{"formula": "Ba3Er4S9", "sg": "R32", "xc": "ML-GW (G0W0@r²SCAN)", "remark": "4f levels left out", "estimated least direct gap [eV]": 3.6}